Machine-learning estimates for real and hypothetical materials (not calculations)

When amorphous 39Al<sub>2</sub>O<sub>3</sub>-34P<sub>2</sub>O<sub>5</sub>-27Ga<sub>2</sub>O<sub>3</sub> (mol%) is calculated with ML-r2SCAN+rVV10 (remark: a learned potential made the glass), the energy of formation is -2.6 eV/atom.

We ran ML-r2SCAN+rVV10 with HSE06 band edges on Al<sub>3</sub>Sc (111) on top of KCl (110) (rock salt type) and found that its electron injection barrier is 2.4 eV.

We ran ML-DFT-r2SCAN on amorphous 48SiO<sub>2</sub>-31SrO-21MgO (mol%) (remark: a learned potential made the glass) and found that its estimated E<sub>g</sub> including tail states is 4.3 eV.

We ran ML-DFT-r2SCAN on CaMg2MnH8 [P-3m1] (remark: without LO-TO splitting) and found that its highest Γ-point phonon frequency is 1842 1/cm.